Within ML-r2SCAN+rVV10, the rhodium silicide (001) (FeSi type)–ruthenium(0001) interface (remark: this method failed a lab check) is found to have a work of separation of 4.15 J/m².
amorphous Sr63Mo26Al11 oxide was studied in ML-r2SCAN+rVV10 (remark: a learned potential made the glass), where its formation energy equals -2.98 eV/atom.
Within ML-r2SCAN+rVV10, amorphous Pb68Al22Sb10 oxide (remark: a learned potential made the glass) is found to have a formation energy of -1.73 eV/atom.
hexagonal molybdenum disulfide (0001) with a titanium digermanide (010) overlayer was studied in ML-r2SCAN+rVV10 with HSE06 band edges (remark: this method failed a lab check), where its electron barrier equals 0.50 eV.
Within ML-r2SCAN+rVV10, a (203) slab of In<sub>5</sub>GeSb<sub>3</sub>Se (space group P1) is found to have a surface energy of 0.57 J/m2.
Within ML-r2SCAN+rVV10, C<sub>20</sub>H<sub>28</sub>N<sub>8</sub>Na<sub>2</sub>NiO<sub>6</sub> (space group P-1) is found to have a mean electron mass of 15.3 m_e.
A (112) slab of Sc<sub>2</sub>CuZn<sub>8</sub> (space group P4/mmm) was studied in ML-DFT-r2SCAN, where its work function equals 4.03 eV.
Within ML-DFT-r2SCAN, a (0001) slab of Cu<sub>2</sub>O<sub>3</sub> (dicopper trioxide) (space group R-3c) is found to have a surface energy of 1.08 J/m2.
Within ML-HSE06 + spin-orbit coupling, the Al<sub>0.75</sub>In<sub>0.25</sub>N–Zn<sub>0.8125</sub>Mg<sub>0.1875</sub>O heterointerface on GaN(0001) (remark: this method failed a lab check) is found to have an electron barrier from the first layer into the second of -0.21 eV.
Within ML-G0W0 with spin-orbit coupling, Sr<sub>8</sub>Hf<sub>4</sub>Mn<sub>3</sub>SnS<sub>6</sub>O<sub>18</sub> (space group C222) is found to have a predicted band gap of 2.19 eV.
Within ML-r2SCAN+rVV10, MgCa<sub>4</sub>Se<sub>5</sub> (space group I-4) is found to have a mean electron mass of 0.46 m_e.
Within ML-RPBE, a (30-31) slab of BaNi<sub>5</sub> (space group P6/mmm) is found to have an adsorption energy of CO by RPBE of -2.08 eV.